Compound	Space group	System	Functional	Remark	Result
CdAl2O4	Pnma	(210) surface	ML-DFT-r2SCAN	-	surface energy 1.43 J/m2
P5N5Br10	P-1	-	ML-r2SCAN+rVV10	-	effective mass of electrons 1.91 m0
In6Ag20Sn3Te17	P2/c	-	ML-r2SCAN+rVV10	-	B0 47.6 GPa
diamond(111)–LaPt2 interface	-	-	ML-r2SCAN with HSE06 band edges	this method failed a lab check	ΦBn 4.03 eV
tungsten oxytetrafluoride	I4, tetragonal	-	ML-r2SCAN+rVV10	without LO-TO splitting	highest optical phonon frequency at Γ 994 cm-1
CaMg30CuTeO35	Cmmm, orthorhombic	-	ML-DFT-r2SCAN	-	mh 24.8 m0
V10SiSn3As2	I4/mcm, tetragonal	(001) slab	ML-DFT-r2SCAN	-	work function 4.06 eV
amorphous Si73Y27 oxynitride with 35% N	-	-	ML-DFT-r2SCAN	a learned potential made the glass	estimated band gap including tail states 3.59 eV
Nb3O7F	Pnma	-	ML-DFT-r2SCAN	-	modulus of rigidity (G) 74 GPa
NaSnI3	Pnma, orthorhombic	-	ML-r2SCAN and r2SCAN+rVV10	-	high-frequency dielectric constant 5.32
rubidium niobate	R3m, rhombohedral	substitutional Zr impurity at the Nb site	ML-DFT-HSE06	further charges may be stable	E(+/0) - E_VBM 0.59 eV
F3Sc3US8	R-3m	-	ML-r2SCAN+rVV10	-	ΔHf -2.25 eV per atom